Calculated results with some random noise added

monoclinic HfO2 (P21/c), Ti on Hf's site next to Zr on Hf's site by approximate HSE06 -> binding energy (positive if they attract) (Ti_Hf(-1) + Zr_Hf(0) → Ti_Hf–Zr_Hf(-1)) 0.2 eV